Surrogate-model predictions

BaMoO3(100) (Pm-3m)/Ta2Ni(101) (I4/mcm) stack; estimated r2SCAN+rVV10; work of separation W_sep 3.33 J/m^2
AlO2H(100) (Pnma)/GeF2(011) (P2_12_12_1) stack; estimated r2SCAN+rVV10; work of separation W_sep 0.47 J/m^2
MoN(11-20) (P6_3mc)/Pt3Si(110) (C2/m) stack; estimated r2SCAN+rVV10; work of separation W_sep 3.66 J/m^2
MoP(10-11) (P-6m2)/Ga2O3(100) (C2/m) stack; estimated r2SCAN+rVV10 (remark: this method failed a lab check: work of separation); work of separation W_sep 1.16 J/m^2
TmAu(110) (Pm-3m)/InNbO4(010) (P2/c) stack; estimated r2SCAN+rVV10 (remark: this method failed a lab check: work of separation); work of separation W_sep 2.39 J/m^2
Co(0001) (P6_3/mmc)/MoP(0001) (P-6m2) stack; estimated r2SCAN+rVV10; work of separation W_sep 4.87 J/m^2
PtSn(10-10) (P6_3/mmc)/Ti3AlC2(0001) (P6_3/mmc) stack; estimated r2SCAN+rVV10; work of separation W_sep 3.39 J/m^2
FeNi3(100) (Pm-3m)/Ca2Sn(100) (Pnma) stack; estimated r2SCAN+rVV10 (remark: this method failed a lab check: work of separation); work of separation W_sep 1.9 J/m^2
P4/nmm LaSF(001) on P4/nmm SmSF(001); estimated r2SCAN+rVV10; work of separation W_sep 1.17 J/m^2
Si(111) (Fd-3m)/RbTmO2(10-11) (R-3m) stack; estimated r2SCAN+rVV10; work of separation W_sep 0.79 J/m^2
P63/mmc Ti3SiC2(0001) on Pnma MgB4(001); estimated r2SCAN+rVV10 (remark: this method failed a lab check: work of separation); work of separation W_sep 4.75 J/m^2
Sr(111) on TiSi2(010) (C49 type); estimated r2SCAN+rVV10 (remark: this method has passed no lab check, and failed one on pairs that react); work of separation W_sep 1.81 J/m^2
Pnma TiSi(001) on P2/c InTaO4(11-1); estimated r2SCAN+rVV10 (remark: this method failed a lab check: work of separation); work of separation W_sep 1.89 J/m^2
Cr3C2(001) (Pnma)/ScAl3(100) (Pm-3m) stack; estimated r2SCAN+rVV10; work of separation W_sep 3.69 J/m^2
W5Si3(110) (I4/mcm)/Mo3Ga(110) (Pm-3n) stack; estimated r2SCAN+rVV10; work of separation W_sep 5.3 J/m^2
ZrSi(001) (Cmcm)/NiSi3P4(102) (I-42m) stack; estimated r2SCAN+rVV10 (remark: this method failed a lab check: work of separation); work of separation W_sep 2 J/m^2